Within ML-r2SCAN+rVV10, Bi2Se3 monolayer supported on ZrC(100) is found to have an unrelaxed work of separation W_sep of 0.57 J/m².
MoTe2 monolayer supported on Nb(100) was studied in ML-r2SCAN+rVV10, where its unrelaxed work of separation W_sep equals 1.92 J/m².
Within ML-r2SCAN+rVV10, monolayer HfSe2 on Pt(111) is found to have an unrelaxed work of separation W_sep of 1.07 J/m².
Within ML-r2SCAN+rVV10, WSe2 monolayer supported on Pt(111) is found to have an unrelaxed work of separation W_sep of 0.94 J/m².
monolayer GeSe on IrTe2 was studied in ML-r2SCAN+rVV10, where its unrelaxed work of separation W_sep equals 0.40 J/m².
PtSe2 monolayer supported on Fe(110) was studied in ML-r2SCAN+rVV10, where its unrelaxed work of separation W_sep equals 1.81 J/m².
Within ML-r2SCAN+rVV10, Bi2Se3 monolayer supported on Bi(01-12) is found to have an unrelaxed work of separation W_sep of 0.35 J/m².
Within ML-r2SCAN+rVV10, ZrSe3 monolayer supported on Cd(10-10) is found to have an unrelaxed work of separation W_sep of 0.72 J/m².